Machine-learning estimates, not calculations

[surrogate r2SCAN meta-GGA] ZrO2 (space group P42/nmc), Sc migration by the vacancy mechanism, tetragonal, on Zr's site, paired with a vacancy of Zr, charge -5: migration barrier = 2.98 eV
[ML-r2SCAN meta-GGA] zincblende boron nitride (space group F-43m), migration of the ruthenium interstitial, q=0: migration barrier = 1.75 eV
[ML-r2SCAN meta-GGA] bcc tantalum (space group Im-3m), vacancy-assisted diffusion of substitutional hydrogen on tantalum sites: migration barrier = 0.75 eV
[surrogate r2SCAN meta-GGA] Al2O3 (space group C2/m), Mo migration by the interstitial mechanism, θ-phase, charge +1: migration barrier = 0.59 eV
[ML-r2SCAN meta-GGA] hcp titanium (space group P63/mmc), vacancy-assisted diffusion of substitutional sodium on titanium sites: migration barrier = 0.88 eV
[surrogate r2SCAN meta-GGA] fluorite-type calcium fluoride (space group Fm-3m), migration of the germanium interstitial, q=0: migration barrier = 0.9 eV
[ML-predicted HSE06 hybrid DFT] ZnTe (space group F-43m), W migration by the interstitial mechanism, zinc-blende, charge +1: migration barrier = 1.18 eV
[ML-estimated r2SCAN meta-GGA] rhombohedral lithium tantalate (space group R3c), vacancy-assisted diffusion of substitutional sulfur on oxygen sites, q=+2: migration barrier = 2.05 eV
[estimated r2SCAN meta-GGA] WC-type tantalum nitride (space group P-6m2), vacancy-assisted diffusion of substitutional hydrogen on tantalum sites: migration barrier = 2.88 eV
[estimated r2SCAN meta-GGA] AlAs (space group F-43m), Br migration by the interstitial mechanism, zinc-blende, charge -1: migration barrier = 1.11 eV
[ML-predicted r2SCAN meta-GGA] magnesium oxide (MgO), vacancy-assisted diffusion of substitutional iodine on oxygen sites, q=-1: migration barrier = 5.19 eV
[ML-predicted r2SCAN meta-GGA] 3C-silicon carbide (space group F-43m), migration of the manganese interstitial, q=+3: migration barrier = 3.23 eV
[surrogate r2SCAN meta-GGA] orthorhombic nickel monosilicide (space group Pnma), vacancy-assisted diffusion of substitutional selenium on silicon sites: migration barrier = 1.65 eV
[ML-estimated r2SCAN meta-GGA] gallium nitride (GaN), migration of the titanium interstitial, q=+4: migration barrier = 1.68 eV
[surrogate r2SCAN meta-GGA] tetragonal tin monoxide (space group P4/nmm), migration of the antimony interstitial, q=+5: migration barrier = 1.52 eV
[ML-predicted r2SCAN meta-GGA] cuprite cuprous oxide (space group Pn-3m), migration of the platinum interstitial, q=+2: migration barrier = 0.82 eV
[ML-predicted r2SCAN meta-GGA] cadmium telluride (CdTe), migration of the antimony interstitial, q=+1: migration barrier = 0.67 eV
[ML-estimated HSE06 hybrid DFT] bixbyite indium oxide (space group Ia-3), migration of the cadmium interstitial, q=+2: migration barrier = 0.74 eV
[surrogate HSE06 hybrid DFT] β-gallium oxide (space group C2/m), migration of the manganese interstitial, q=0: migration barrier = 0.12 eV
[ML-r2SCAN meta-GGA] nickel (Ni), vacancy-assisted diffusion of substitutional ruthenium on nickel sites: migration barrier = 1.45 eV
[surrogate r2SCAN meta-GGA] niobium (Nb), vacancy-assisted diffusion of substitutional cadmium on niobium sites: migration barrier = 1.04 eV
[ML-estimated r2SCAN meta-GGA] TiN (space group Fm-3m), B migration by the vacancy mechanism, rock-salt, on N's site, paired with a vacancy of N: migration barrier = 4.28 eV
[estimated r2SCAN meta-GGA] hexagonal lanthanum oxide (space group P-3m1), migration of the rhenium interstitial, q=+2: migration barrier = 1.57 eV
[ML-predicted HSE06 hybrid DFT] zinc selenide (ZnSe), migration of the tin interstitial, q=+4: migration barrier = 1.74 eV